Q: What does ML-r²SCAN+rVV10 give for a (10$\bar{1}$7)-oriented surface of Y$_3$Mg$_2$Ir$_4$ [P6$_3$/mmc]?
A: The surface energy is 1.7 J/m².

Q: What does ML-r²SCAN+rVV10 give for the (11-1) surface of OsSnTe [P21/c]?
A: The surface energy is 1.2 J/m².

Task: estimate the ML-DFT (r2SCAN) result for a (10$\bar{1}$4)-oriented surface of Zr$_3$WOs$_3$ [R$\bar{3}$].
Answer: surface energy 2.6 J/m²

Task: estimate the ML-r²SCAN+rVV10 result for a (211)-oriented surface of Pb$_3$BiTe$_4$ [Pm$\bar{3}$m].
Answer: surface energy 0.3 J/m²